Crystal  Theory  Remark  Result
K0.5Ag0.5TaO3–K0.5Na0.5Nb0.5Sb0.5O3 heterointerface on a (001) SrSnO3 substrate  an ML model of a dielectric-dependent hybrid+SOC  this method failed a lab check  band offset VBM(K0.5Ag0.5TaO3) − VBM(K0.5Na0.5Nb0.5Sb0.5O3) 0.43 eV
PbZr0.25Ti0.75O3–K0.5Ag0.5Nb0.75Sb0.25O3 heterointerface on a (001) BaHf0.75Sn0.25O3 substrate  an ML model of a dielectric-dependent hybrid+SOC  this method failed a lab check  band offset VBM(PbZr0.25Ti0.75O3) − VBM(K0.5Ag0.5Nb0.75Sb0.25O3) 0.59 eV
PbTiO3/Sr0.5Ca0.5Zr0.5Hf0.5O3 on BaTiO3(001)  an ML model of a dielectric-dependent hybrid+SOC  this method failed a lab check  band offset VBM(PbTiO3) − VBM(Sr0.5Ca0.5Zr0.5Hf0.5O3) 1.60 eV
BaTiO3–NaSbO3 heterointerface on a (001) BaTiO3 substrate  an ML model of a dielectric-dependent hybrid+SOC  this method failed a lab check  band offset VBM(BaTiO3) − VBM(NaSbO3) 0.82 eV
β-Al0.5In0.25Ga1.25O3/β-Al0.5In0.5GaO3 on β-Ga2O3(−201)  an ML model of a dielectric-dependent hybrid+SOC  this method failed a lab check  band offset VBM(β-Al0.5In0.25Ga1.25O3) − VBM(β-Al0.5In0.5GaO3) -0.26 eV
β-Al0.75In0.5Ga0.75O3–β-Ga2O3 heterointerface on a (−201) β-Al0.75Ga1.25O3 substrate  an ML model of a dielectric-dependent hybrid+SOC  this method failed a lab check  band offset VBM(β-Al0.75In0.5Ga0.75O3) − VBM(β-Ga2O3) 0.36 eV
β-Al0.5In0.5GaO3/β-Al1.25In0.5Ga0.25O3 on β-Al1.5Ga0.5O3(010)  an ML model of a dielectric-dependent hybrid+SOC  this method failed a lab check  band offset VBM(β-Al0.5In0.5GaO3) − VBM(β-Al1.25In0.5Ga0.25O3) 0.38 eV
AgNbO3–AgTaO3 heterointerface on a (001) PbZr0.25Hf0.75O3 substrate  an ML model of a dielectric-dependent hybrid+SOC  this method failed a lab check  band offset VBM(AgNbO3) − VBM(AgTaO3) 0.26 eV
SrSnO3–CaSnO3 heterointerface on a (001) BiScO3 substrate  an ML model of a dielectric-dependent hybrid+SOC  this method failed a lab check  band offset VBM(SrSnO3) − VBM(CaSnO3) 0.06 eV
LaGaO3–K0.5Na0.5Ta0.25Nb0.75O3 heterointerface on a (001) CaTiO3 substrate  an ML model of a dielectric-dependent hybrid+SOC  this method failed a lab check  band offset VBM(LaGaO3) − VBM(K0.5Na0.5Ta0.25Nb0.75O3) -0.02 eV
β-In0.25Ga1.75O3/β-In0.5Ga1.5O3 on β-AlIn0.5Ga0.5O3(−201)  an ML model of a dielectric-dependent hybrid+SOC  this method failed a lab check  band offset VBM(β-In0.25Ga1.75O3) − VBM(β-In0.5Ga1.5O3) -0.17 eV
SrZr0.25Sn0.75O3–NaTa0.5Sb0.5O3 heterointerface on a (001) KNbO3 substrate  an ML model of a dielectric-dependent hybrid+SOC  this method failed a lab check  band offset VBM(SrZr0.25Sn0.75O3) − VBM(NaTa0.5Sb0.5O3) -0.14 eV
PbZrO3–SrHf0.75Sn0.25O3 heterointerface on a (001) Ba0.5Sr0.5ZrO3 substrate  an ML model of a dielectric-dependent hybrid+SOC  this method failed a lab check  band offset VBM(PbZrO3) − VBM(SrHf0.75Sn0.25O3) 1.27 eV
β-Al0.25In0.5Ga1.25O3–β-Al0.5In0.5GaO3 heterointerface on a (−201) β-Al1.5Ga0.5O3 substrate  an ML model of a dielectric-dependent hybrid+SOC  this method failed a lab check  band offset VBM(β-Al0.25In0.5Ga1.25O3) − VBM(β-Al0.5In0.5GaO3) -0.04 eV
BaHf0.5Sn0.5O3/La0.5Bi0.5InO3 on SrZr0.5Hf0.5O3(001)  an ML model of a dielectric-dependent hybrid+SOC  this method failed a lab check  band offset VBM(BaHf0.5Sn0.5O3) − VBM(La0.5Bi0.5InO3) -1.15 eV
β-Al1.5In0.25Ga0.25O3–β-AlIn0.25Ga0.75O3 heterointerface on a (−201) β-Al0.75Ga1.25O3 substrate  an ML model of a dielectric-dependent hybrid+SOC  this method failed a lab check  band offset VBM(β-Al1.5In0.25Ga0.25O3) − VBM(β-AlIn0.25Ga0.75O3) -0.13 eV
β-(Al0.75In0.25)2O3–β-Ga2O3 heterointerface on a (001) β-Al0.75In0.25GaO3 substrate  an ML model of a dielectric-dependent hybrid+SOC  this method failed a lab check  band offset VBM(β-Al1.5In0.5O3) − VBM(β-Ga2O3) -0.26 eV
β-(Al0.75Ga0.25)2O3–β-Al0.75In0.25GaO3 heterointerface on a (−201) β-Al1.25Ga0.75O3 substrate  an ML model of a dielectric-dependent hybrid+SOC  this method failed a lab check  band offset VBM(β-Al1.5Ga0.5O3) − VBM(β-Al0.75In0.25GaO3) -0.52 eV
KTa0.5Sb0.5O3–KTaO3 heterointerface on a (001) KNbO3 substrate  an ML model of a dielectric-dependent hybrid+SOC  this method failed a lab check  band offset VBM(KTa0.5Sb0.5O3) − VBM(KTaO3) -0.30 eV
LaAl0.25Lu0.75O3–KTaO3 heterointerface on a (001) SrZr0.5Ti0.5O3 substrate  an ML model of a dielectric-dependent hybrid+SOC  this method failed a lab check  band offset VBM(LaAl0.25Lu0.75O3) − VBM(KTaO3) 0.41 eV
K0.5Na0.5TaO3–LaYO3 heterointerface on a (001) CaHf0.75Ti0.25O3 substrate  an ML model of a dielectric-dependent hybrid+SOC  this method failed a lab check  band offset VBM(K0.5Na0.5TaO3) − VBM(LaYO3) -0.14 eV
β-AlGaO3–β-AlIn0.5Ga0.5O3 heterointerface on a (001) β-In0.5Ga1.5O3 substrate  an ML model of a dielectric-dependent hybrid+SOC  this method failed a lab check  band offset VBM(β-AlGaO3) − VBM(β-AlIn0.5Ga0.5O3) -0.01 eV
β-Ga2O3–β-Al0.75In0.5Ga0.75O3 heterointerface on a (001) β-In0.5Ga1.5O3 substrate  an ML model of a dielectric-dependent hybrid+SOC  this method failed a lab check  band offset VBM(β-Ga2O3) − VBM(β-Al0.75In0.5Ga0.75O3) 0.04 eV
YInO3/AgNbO3 on BaSnO3(001)  an ML model of a dielectric-dependent hybrid+SOC  this method failed a lab check  band offset VBM(YInO3) − VBM(AgNbO3) -0.68 eV
PbTiO3–KTa0.25Nb0.75O3 heterointerface on a (001) K0.5Ag0.5Ta0.75Sb0.25O3 substrate  an ML model of a dielectric-dependent hybrid+SOC  this method failed a lab check  band offset VBM(PbTiO3) − VBM(KTa0.25Nb0.75O3) 1.05 eV
BaTi0.5Ge0.5O3/Ba0.5Sr0.5TiO3 on Ba0.5Sr0.5ZrO3(001)  an ML model of a dielectric-dependent hybrid+SOC  this method failed a lab check  band offset VBM(BaTi0.5Ge0.5O3) − VBM(Ba0.5Sr0.5TiO3) -0.11 eV
CaSn0.5Ti0.5O3–CaSnO3 heterointerface on a (001) LaAl0.5In0.5O3 substrate  an ML model of a dielectric-dependent hybrid+SOC  this method failed a lab check  band offset VBM(CaSn0.5Ti0.5O3) − VBM(CaSnO3) 0.38 eV
NaTaO3–LaScO3 heterointerface on a (001) SrTiO3 substrate  an ML model of a dielectric-dependent hybrid+SOC  this method failed a lab check  band offset VBM(NaTaO3) − VBM(LaScO3) -0.36 eV
PbGeO3–NaSbO3 heterointerface on a (001) SrTiO3 substrate  an ML model of a dielectric-dependent hybrid+SOC  this method failed a lab check  band offset VBM(PbGeO3) − VBM(NaSbO3) 1.66 eV
SrSn0.25Ti0.75O3–CaSnO3 heterointerface on a (001) K0.5Na0.5Nb0.5Sb0.5O3 substrate  an ML model of a dielectric-dependent hybrid+SOC  this method failed a lab check  band offset VBM(SrSn0.25Ti0.75O3) − VBM(CaSnO3) 0.81 eV
NaNbO3–Ba0.5Pb0.5TiO3 heterointerface on a (001) La0.5Y0.5ScO3 substrate  an ML model of a dielectric-dependent hybrid+SOC  this method failed a lab check  band offset VBM(NaNbO3) − VBM(Ba0.5Pb0.5TiO3) -0.69 eV
KTa0.5Sb0.5O3–CaGeO3 heterointerface on a (001) BaTiO3 substrate  an ML model of a dielectric-dependent hybrid+SOC  this method failed a lab check  band offset VBM(KTa0.5Sb0.5O3) − VBM(CaGeO3) -0.44 eV